## W₈V₃Nb₃Ta₂ [#51]
ML-DFT (r2SCAN) results
formation energy per atom: -0.07 eV/atom